Au5 Sc4 Sm1 [P4/mmm, no. 123], (110) slab by ML-r2SCAN -> work function Φ 3.5 eV
rhombohedral Co<sub>2</sub>Si<sub>10</sub>Sn<sub>3</sub>P<sub>4</sub>O<sub>38</sub> [R3, rhombohedral] by ML-HSE06 -> high-frequency dielectric constant ε<sub>∞</sub> 2.6
Sc2SeS2 [Immm], As on Se's site by ML-r2SCAN with HSE06 band edges (remark: further charges may be stable) -> acceptor ionization energy (0/-1) 0.8 eV
bilayer ZrCl2 by ML-r2SCAN+rVV10 (remark: this method failed a lab check) -> separation energy per unit area 0.25 J/m2
cubic Ir<sub>3</sub>Ga<sub>7</sub> [Im-3m, cubic] by ML-r2SCAN -> electrical resistivity at 300 K 63 μΩ·cm
amorphous Sb64Sc36 oxynitride with 35% N by ML-r2SCAN (remark: a learned potential made the glass) -> form. energy -1.7 eV atom⁻¹
orthorhombic H<sub>17</sub>C<sub>13</sub>N<sub>9</sub>O<sub>10</sub> [Pbca, orthorhombic] by ML-r2SCAN+rVV10 -> average LTC at 300 K excluding isotope scattering, from r2SCAN Boltzmann transport calculations 1.4 W m⁻¹ K⁻¹
amorphous Ag<sub>0.44</sub>Te<sub>0.29</sub>La<sub>0.27</sub> by ML-r2SCAN with HSE06's shift (remark: a learned potential made the glass; this method failed a lab check) -> predicted Tauc band gap 1.8 eV